Machine-learning estimates, not calculations

Compound  Theory  Remark  Result
FePt(101) [P4/mmm] on top of C(111) [Fd-3m]  ML-r²SCAN+rVV10  this method failed a lab check: work of separation  separation work 3.7 J m-2
Pm-3m LaMg(110) on C2/m Y2Si2O7(110)  ML-r²SCAN+rVV10  this method failed a lab check: work of separation  separation work 1.1 J m-2
P4/mmm MnPd(001) on Pnnm CuSe2(101)  ML-r²SCAN+rVV10  -  separation work 3.1 J m-2
LaZn(110) [Pm-3m] on top of Nb3Ge(110) [Pm-3n]  ML-r²SCAN+rVV10  -  separation work 3.1 J m-2
Rh(111) [Fm-3m] on top of ScAl3(110) [Pm-3m]  ML-r²SCAN+rVV10  -  separation work 4.3 J m-2
Y(0001)/YSi(111) (CrB structure) stack  ML-r²SCAN+rVV10  this method has passed no lab check, and failed one on pairs that react  ideal work of separation (W_sep) 2.1 J m-2
Pt(111) [Fm-3m] on top of CuAlS2(101) [I-42d]  ML-r²SCAN+rVV10  this method failed a lab check: work of separation  separation work 1.8 J m-2
TmIn3(110) [Pm-3m] on top of Pd20Te7(11-20) [R-3]  ML-r²SCAN+rVV10  -  separation work 2.6 J m-2